According to ML-r2SCAN+rVV10, RuAl(110)/TaN-terminated Ta2N(11−21) (remark: this method failed a lab check) has an interface separation energy of 4.37 J/m².
According to ML-r2SCAN+rVV10, Cr(110)/NbC(110) (remark: this method failed a lab check) has an interface separation energy of 4.51 J/m².
At the ML-r2SCAN+rVV10 level, Cu(111)/AlF3(01−12) (remark: this method failed a lab check) shows an interface separation energy of 0.38 J/m².
According to ML-r2SCAN+rVV10, NiAl(110)/ScPO4(100) (remark: this method failed a lab check) has an interface separation energy of 0.60 J/m².